ML-r2SCAN with HSE06 band edges predicts that Zr2Ga/AlN(0001) (remark: this method failed a lab check) has an electron barrier of 2.53 eV.